According to an ML model of a dielectric-dependent hybrid with spin–orbit coupling, the β-AlGa₀.₇₅In₀.₂₅O₃/β-AlGaO₃ interface, (010) orientation, at the in-plane lattice constant of β-AlSc₀.₂₅Ga₀.₇₅O₃ (remark: this method failed a lab check) has a valence band step from β-AlGaO₃ to β-AlIn₀.₂₅Ga₀.₇₅O₃ of -0.04 eV.
At the ML model of a dielectric-dependent hybrid with spin–orbit coupling level, the Pb₀.₅Ca₀.₅HfO₃/Na₀.₅K₀.₅TaO₃ interface, (001) orientation, at the in-plane lattice constant of K₀.₅Na₀.₅TaO₃ (remark: this method failed a lab check) shows a valence band step from K₀.₅Na₀.₅TaO₃ to Ca₀.₅Pb₀.₅HfO₃ of 1.19 eV.
At the ML model of a dielectric-dependent hybrid with spin–orbit coupling level, the β-Ga₁.₇₅In₀.₂₅O₃/β-Al₁.₂₅In₀.₂₅Ga₀.₅O₃ interface, (−201) orientation, at the in-plane lattice constant of β-Ga₂O₃ (remark: this method failed a lab check) shows a valence band step from β-Al₁.₂₅In₀.₂₅Ga₀.₅O₃ to β-In₀.₂₅Ga₁.₇₅O₃ of 0.28 eV.
At the ML model of a dielectric-dependent hybrid with spin–orbit coupling level, the β-AlGaO₃/β-Ga₂O₃ interface, (001) orientation, at the in-plane lattice constant of β-Al₀.₅In₀.₅GaO₃ (remark: this method failed a lab check) shows a valence band step from β-Ga₂O₃ to β-AlGaO₃ of -0.09 eV.
At the ML model of a dielectric-dependent hybrid with spin–orbit coupling level, the β-In₀.₅Bi₁.₅O₃/β-In₀.₅Al₁.₅O₃ interface, (−201) orientation, at the in-plane lattice constant of β-Al₀.₇₅Ga₁.₂₅O₃ (remark: this method failed a lab check) shows a valence band step from β-Al₁.₅In₀.₅O₃ to β-Bi₁.₅In₀.₅O₃ of 1.32 eV.
At the ML model of a dielectric-dependent hybrid with spin–orbit coupling level, the KTaO₃/BiGa₀.₅Al₀.₅O₃ interface, (001) orientation, at the in-plane lattice constant of Ba₀.₅Sr₀.₅Hf₀.₂₅Sn₀.₇₅O₃ (remark: this method failed a lab check) shows a valence band step from BiAl₀.₅Ga₀.₅O₃ to KTaO₃ of -0.56 eV.
At the ML model of a dielectric-dependent hybrid with spin–orbit coupling level, Ba0.5Sr0.5Ti0.5Ge0.5O3/K0.5Na0.5Ta0.5Nb0.5O3 on KTa0.75Nb0.25O3(001) (remark: this method failed a lab check) shows a valence band step from K₀.₅Na₀.₅Ta₀.₅Nb₀.₅O₃ to Ba₀.₅Sr₀.₅Ti₀.₅Ge₀.₅O₃ of 0.20 eV.
According to an ML model of a dielectric-dependent hybrid with spin–orbit coupling, the β-Al₀.₅In₀.₂₅Ga₁.₂₅O₃/β-Al₁.₂₅In₀.₅Ga₀.₂₅O₃ interface, (010) orientation, at the in-plane lattice constant of β-AlIn₀.₅Ga₀.₅O₃ (remark: this method failed a lab check) has a valence band step from β-Al₁.₂₅In₀.₅Ga₀.₂₅O₃ to β-Al₀.₅In₀.₂₅Ga₁.₂₅O₃ of 0.27 eV.
According to an ML model of a dielectric-dependent hybrid with spin–orbit coupling, the PbTi₀.₅Sn₀.₅O₃/Ba₀.₅Sr₀.₅Hf₀.₂₅Sn₀.₇₅O₃ interface, (001) orientation, at the in-plane lattice constant of Ca₀.₅Pb₀.₅SnO₃ (remark: this method failed a lab check) has a valence band step from Ba₀.₅Sr₀.₅Hf₀.₂₅Sn₀.₇₅O₃ to PbSn₀.₅Ti₀.₅O₃ of 1.37 eV.
According to an ML model of a dielectric-dependent hybrid with spin–orbit coupling, PbSnO3/BiScO3 on AgNb0.75Sb0.25O3(001) (remark: this method failed a lab check) has a valence band step from BiScO₃ to PbSnO₃ of -0.31 eV.
At the ML model of a dielectric-dependent hybrid with spin–orbit coupling level, BaTiO3/BaTi0.25Ge0.75O3 on Sr0.5Pb0.5SnO3(001) (remark: this method failed a lab check) shows a valence band step from BaTi₀.₂₅Ge₀.₇₅O₃ to BaTiO₃ of 0.11 eV.
At the ML model of a dielectric-dependent hybrid with spin–orbit coupling level, the Na₀.₅K₀.₅TaO₃/LaSc₀.₇₅Al₀.₂₅O₃ interface, (001) orientation, at the in-plane lattice constant of KTa₀.₅Nb₀.₅O₃ (remark: this method failed a lab check) shows a valence band step from LaAl₀.₂₅Sc₀.₇₅O₃ to K₀.₅Na₀.₅TaO₃ of -0.12 eV.
According to an ML model of a dielectric-dependent hybrid with spin–orbit coupling, the AgTaO₃/NaNbO₃ interface, (001) orientation, at the in-plane lattice constant of SrSnO₃ (remark: this method failed a lab check) has a valence band step from NaNbO₃ to AgTaO₃ of 0.38 eV.
According to an ML model of a dielectric-dependent hybrid with spin–orbit coupling, the β-Ga₂O₃/β-Ga₁.₅In₀.₅O₃ interface, (010) orientation, at the in-plane lattice constant of β-Ga₂O₃ (remark: this method failed a lab check) has a valence band step from β-In₀.₅Ga₁.₅O₃ to β-Ga₂O₃ of -0.05 eV.
At the ML model of a dielectric-dependent hybrid with spin–orbit coupling level, Ba0.5Pb0.5Hf0.25Ti0.75O3/KTa0.75Nb0.25O3 on BaTiO3(001) (remark: this method failed a lab check) shows a valence band step from KTa₀.₇₅Nb₀.₂₅O₃ to Ba₀.₅Pb₀.₅Hf₀.₂₅Ti₀.₇₅O₃ of 0.74 eV.
According to an ML model of a dielectric-dependent hybrid with spin–orbit coupling, the NaNbO₃/Pb₀.₅Ba₀.₅TiO₃ interface, (001) orientation, at the in-plane lattice constant of SrTiO₃ (remark: this method failed a lab check) has a valence band step from Ba₀.₅Pb₀.₅TiO₃ to NaNbO₃ of -1.15 eV.